# ML estimates for known or invented materials

Calculations on ZrRuCuIn (I4̄m2) with ML-r²SCAN yield an ε″ (interband, 5 eV) of 10.6.

With ML-r²SCAN, we obtain for Ca₆Sn₅ (C2/m) a worst-axis ρ_0λ of 120 ×10⁻¹⁶ Ω m².